KAuCl2 in R-3m by ML-r2SCAN+rVV10 shifted to the HSE06 gap → lowest photon energy with direct absorption coefficient α_dir ≥ 1 μm⁻¹ 5.6 eV
La3AgGeSe7 in C2 by ML-r2SCAN+rVV10 shifted to the HSE06 gap → lowest photon energy with direct absorption coefficient α_dir ≥ 1 μm⁻¹ 2.4 eV
Na4Te3O8(AsO4)2 in P21/c by ML-r2SCAN shifted to the HSE06 gap → lowest photon energy with direct absorption coefficient α_dir ≥ 1 μm⁻¹ 4.1 eV
AsPH3OF11 in P-1 by ML-r2SCAN+rVV10 shifted to the HSE06 gap → lowest photon energy with direct absorption coefficient α_dir ≥ 1 μm⁻¹ 8.4 eV